Within ML-DFT-HSE06, Se vacancy in Hg4ZnSe5 (I-4) (remark: further charges may be stable) is found to have a (1+/0) donor level above the valence band of 0.31 eV.
Re(0001) deposited on rock salt-structured LiF(001) was studied in ML-r²SCAN+rVV10 (remark: this method failed a lab check), where its interfacial work of separation equals 0.38 J/m^2.